Surrogate-model predictions

Calculations on the B_Al-Ni_i complex in wurtzite AlN with ML-estimated HSE06 (remark: shallow levels aren't counted) yield a +1/0 level relative to the VBM of 2.72 eV.

With ML-estimated HSE06, we obtain for C at an O site next to a Cl atom at an interstitial site in α-quartz GeO2 (remark: shallow levels aren't counted) a transition level above valence band (+2/+1) of 1.75 eV.

With ML-estimated HSE06, we obtain for the Ti_Hf-H_i complex in monoclinic HfO2 (remark: shallow levels aren't counted) a ε(-2/-3) − E_V of 5.58 eV.

With ML-HSE06, we obtain for the Ti-on-Zr substitution paired with the H_i defect at nearest-neighbour distance in Hf0.5Zr0.5O2 in hafnia's polar orthorhombic form, with Hf and Zr in alternate (001) planes (remark: shallow levels aren't counted) a transition level above valence band (+2/+1) of 0.48 eV.